These calculated values have been blurred a little, so none is exact

The nearest-neighbour pair of substitutional Ge on the Ga site and an extra N atom between lattice sites in wurtzite GaN in P63mc was studied in approximate HSE06, where its E(+2/+1) − E_VBM equals 1.16 eV.